These calculated values have been blurred a little, so none is exact.

For the C_Ga–Sn_Ga complex in GaN, the relative energy of the most stable configuration found at 4.5 Å separation (q = +2, closest pair set to zero) expected from approximate r2SCAN is -0.02 eV.
Approximate r2SCAN relative energy of the most stable configuration found at 4.9 Å separation (q = -1, closest pair set to zero) for N on P's site next to Zn on In's site in zinc-blende InP (F-43m): -0.21 eV.
Within approximate r2SCAN, the relative energy of the most stable configuration found at 3.98 Å separation (q = 0, closest pair set to zero) for the P_S–Re_Mo complex in molybdenite (MoS₂) (P6₃/mmc) comes to about 0.28 eV.
For the C_O–Y_Hf complex in ferroelectric orthorhombic HfO₂, the relative energy of the most stable configuration found at 4.16 Å separation (q = -3, closest pair set to zero) at the approximate r2SCAN level of theory is about -0.5 eV.
Result for the F_O–N_O complex in cubic O₃Y₂, approximate r2SCAN level, relative energy of the most stable configuration found at 4.57 Å separation (q = 0, closest pair set to zero): 0.14 eV.
Evaluating the relative energy of the most stable configuration found at 4.21 Å separation (q = +2, closest pair set to zero) for the Al_Mg–Al_Mg complex in MgO with approximate r2SCAN gives about 0.2 eV.
The relative energy of the most stable configuration found at 4.77 Å separation (q = -1, closest pair set to zero) obtained with approximate r2SCAN for P on S's site next to a vacancy of S in 2H-MoS2 (P63/mmc) is 0.1 eV.
The approximate r2SCAN prediction for the relative energy of the most stable configuration found at 3.56 Å separation (q = -1, closest pair set to zero) of the As_C–Be_C complex in cubic diamond (C) is 0.77 eV.
Approximate r2SCAN relative energy of the most stable configuration found at 5.67 Å separation (q = 0, closest pair set to zero) for C on As's site next to Te on As's site in zinc-blende GaAs (F-43m): about -0.09 eV.
In the approximate r2SCAN description of the Hf_Zr–Y_Zr complex in baddeleyite (O₂Zr), the relative energy of the most stable configuration found at 4.56 Å separation (q = -1, closest pair set to zero) is about 0.2 eV.
Applied to the Na_Sn–V_O complex in α-OSn (P4/nmm), approximate r2SCAN gives the relative energy of the most stable configuration found at 4.41 Å separation (q = +1, closest pair set to zero) as 0.18 eV.
The value we adopt for the approximate r2SCAN relative energy of the most stable configuration found at 5.45 Å separation (q = 0, closest pair set to zero) of the In_Si–P_Si complex in Si is about 0.69 eV.
Q: What is the approximate r2SCAN relative energy of the most stable configuration found at 4.56 Å separation (q = 0, closest pair set to zero) for the Cl_O–N_O complex in OZn? A: 0.08 eV.
When the Y_Zr–V_O complex in monoclinic O₂Zr (P2₁/c) is treated with approximate r2SCAN, the relative energy of the most stable configuration found at 5.02 Å separation (q = +1, closest pair set to zero) is about 0.46 eV.
For reference, the approximate r2SCAN relative energy of the most stable configuration found at 3.61 Å separation (q = +1, closest pair set to zero) for Ge on Si's site next to P on C's site in 4H-SiC (P63mc) is 0.29 eV.
